Estimates, from a fitted model

# ML-estimated bulk modulus [GPa]; ML-estimated thermal conductivity [W/m·K]
cobalt cesium sulfide (CoCsS₂): 28.9, 2.3
AgOsSb₂: 104, 8
Yb2Y3Pb3I3O9: 58, 1.9
Ba₂BrFeO₃: 61, 2.8
Ba₆Cr₂Cs₂O₁₇Ru₂: 60, 1.1
MgH2SeO5: 47.9, 2.7
magnesium molybdenum lead oxide (Mg₃MoPbO₇): 78, 1.8
Br₄HHg₃: 15.1, 0.42
Nb₀.₈₂Rh₀.₁₈ intermetallic: 200, 31
Cu₂Sb₂Se₃SiTe₄: 34.4, 0.65
Ge₀.₀₉TePb₀.₉₁: 40.9, 1.5
ISb₂Te: 31.8, 0.74
barium arsenide (BaAs₃): 35.5, 1.1
F₁₂ORb₂Si₃: 21.7, 1.2
CaNa₄O₆Se: 57, 1.9
iron platinum selenide (FePtSe₃): 53, 2.7
Tb3YbSe6: 73, 1.0
niobium zirconium carbide (Nb₀.₈Zr₀.₂C₀.₉₄): 276, 37
Gd3FeSe3O3: 85, 2.0
titanium hafnium selenide (Ti₀.₉₂₆₄Hf₀.₀₈₀₆Se₂): 39.0, 3.2
Ge₀.₆₂₉Si₀.₁₁₁V₀.₂₁O₂: 57, 3.4
As₈H₆N₈O₃Os₄: 45.5, 4.9
C₂Dy₂O₇: 119, 2.1
Gd3Bi5O12: 75, 1.5